Surrogate-model predictions

the CdSe(110) (F-43m)/AlInAs2(100) (P-4m2) [zincblende (110)] interface was studied in estimated r2SCAN+rVV10, where its work of separation equals 1.43 J m-2.

the ScB12(110) (Fm-3m)/RbLuO2(10-14) (R-3m) interface was studied in estimated r2SCAN+rVV10 (remark: this method failed a lab check: work of separation), where its work of separation equals 1.5 J m-2.